Machine-learning estimates, not calculations

| Compound | Space group | Case | Method | Remark | Result |
|---|---|---|---|---|---|
| monoclinic ZrO2 | - | complex of a F_i interstitial and an O_i interstitial | ML-estimated HSE06 | shallow levels aren't counted | -1/-3 thermodynamic level (from VBM) 2.6 eV |
| diamond (C) | - | B in place of one C atom paired with a vacant C site | ML-estimated HSE06 | shallow levels aren't counted | position of the -2/-3 level above the VBM 4.78 eV |
| wurtzite ZnO | - | Cu on Zn's site next to interstitial Na | ML-estimated HSE06 | shallow levels aren't counted | +1/0 level relative to the VBM 1.86 eV |
| 4H-SiC | - | fluorine in place of one silicon atom next to an iodine atom occupying a silicon site | ML-HSE06 | shallow levels aren't counted | +2/+1 level, VBM-referenced 1.51 eV |
| β-Si3N4 | - | vacancy left by a missing N atom and Y at a site normally held by Si on neighbouring sites | estimated HSE06 | shallow levels aren't counted | transition level above valence band (-2/-3) 5.76 eV |
| wurtzite GaN | P63mc | K atom occupying a Ga site next to S at a N site | ML-estimated HSE06 | shallow levels aren't counted | (0/-1) level measured from the valence band maximum 1.04 eV |
| ZB InP | - | complex of an As_In substitution and substitutional Si on the P sublattice | surrogate HSE06 | shallow levels aren't counted | (0/-1) level measured from the valence band maximum 1.18 eV |
| cubic ZnS | - | Sn substituting for Zn paired with Ti substituting for Zn | ML-estimated HSE06 | shallow levels aren't counted | location of ε(+4/+3) above the valence band edge 0.45 eV |
| zinc-blende ZnSe | F-43m | 1NN complex of La on the Zn sublattice with the Cl interstitial | ML-HSE06 | shallow levels aren't counted | thermodynamic charge transition level (+1/0) from the valence band 0.4 eV |
| ferroelectric orthorhombic HfO2 | - | Te on O's site next to W on Hf's site | estimated HSE06 | shallow levels aren't counted | transition level above valence band (-1/-2) 4.93 eV |
| rhombohedral LaAlO3 | - | interstitial N atom and Si on the Al sublattice on neighbouring sites | ML-estimated HSE06 | shallow levels aren't counted | location of ε(+1/0) above the valence band edge 2.4 eV |
| wurtzite AlN | - | vacancy of N next to a vacancy of N | estimated HSE06 | shallow levels aren't counted | position of the 0/-1 level above the VBM 4.56 eV |
| quartz-type GeO2 | - | extra, interstitial N atom beside Cl in place of one O atom | estimated HSE06 | shallow levels aren't counted | +2/+1 level relative to the VBM 1.64 eV |
| c-In2O3 | - | Ge_In-Na_In pair | surrogate HSE06 | shallow levels aren't counted | ε(+1/0) above the valence band maximum 0.58 eV |
| α-quartz SiO2 | - | N on O's site next to Te on O's site | ML-estimated HSE06 | shallow levels aren't counted | E(+3/+2) − E_VBM 0.28 eV |
| HfZrO4 | Pc | P-on-O substitution adjacent to the Hf monovacancy, an ordered alloy | estimated HSE06 | shallow levels aren't counted | +3/+1 charge-state transition energy above the VBM 2.61 eV |